| Crystal | Space group | Case | Method | Remark | Result |
|---|---|---|---|---|---|
| La2Zr4O11 | P-1 | - | ML-hybrid DFT (HSE06) | - | predicted band gap 5.42 eV |
| BaTi3In6Sn2 | P-6m2 | - | ML-DFT (r2SCAN) | - | predicted band gap 0.00 eV |
| Mn2AlRuS3O3 | Pbcm | - | ML-DFT (r2SCAN) | without LO-TO splitting | highest zone-center phonon frequency 744 cm⁻¹ |
| CaLa2O4 | Fd-3m | - | ML-hybrid DFT (HSE06) | - | predicted band gap 5.17 eV |
| Co9Al7 | Pm-3m | - | ML-DFT (r2SCAN) | - | shear modulus 125 GPa |
| C | P63/mmc | Au in dilute solid solution | ML-r²SCAN+rVV10 | - | heat of solution from its element 7.25 eV |
| Ti4Ni4Mo3WO24 | Pm | at 300 K | ML-r²SCAN+U | - | isotopically pure lattice thermal conductivity 4.1 W/(m K) |
| Hf3O2 (0001) | P-3m1 | - | ML-r²SCAN+rVV10 | - | surface energy 1.56 J/m² |